Predictions of a model fitted to DFT for possibly hypothetical materials (not simulated directly)

LaAl0.75Sc0.25O3/SrHfO3 on LSAT(001) by an ML model of a dielectric-dependent hybrid+SOC (remark: this method failed a lab check) → electron barrier from the first layer into the second -0.1 eV
a-AlYO3/InGaAs2 by ML-r2SCAN with hybrid band edges (remark: a learned potential made the glass; this method failed a lab check) → electron barrier 2.9 eV
melt-quenched amorphous Ge7As47Se46 by ML-HSE06 (remark: a learned potential made the glass) → estimated gap without tail states 2.1 eV
a-Sn2Sm2O5/GaN by ML-r2SCAN with hybrid band edges (remark: a learned potential made the glass; this method failed a lab check; 4f levels left out) → electron barrier -0.2 eV
Sr5Ca10Si6N18 in Pm, neutral Si vacancy, Si-rich by ML-r²SCAN → formation energy 6.9 eV
melt-quenched amorphous Hf0.84Bi0.16O1.493N0.284 by ML-r2SCAN+rVV10 (remark: a learned potential made the glass) → formation energy -3.1 eV/atom
melt-quenched amorphous As56Te44 by ML-r2SCAN+rVV10 (remark: a learned potential made the glass) → formation energy 0.1 eV/atom
KAlTcBr9 in P-1 by ML-r2SCAN+rVV10 → hole mass 4 m_e
film of cubic RbF(100) on cubic RbCl(100) by ML-r2SCAN+rVV10 (remark: this method failed a lab check) → work of separation 0.2 J/m²
film of cubic Cu15Si4(110) on orthorhombic P(010) by ML-r2SCAN+rVV10 (remark: this method failed a lab check) → work of separation 1.4 J/m²
WAl15C8 in P3m1 by ML-r²SCAN → resistivity at 300 K 29 μΩ cm
BaSr2Mg7Si3Ge2 in Immm by ML-r²SCAN → plasma energy in r2SCAN 0.9 eV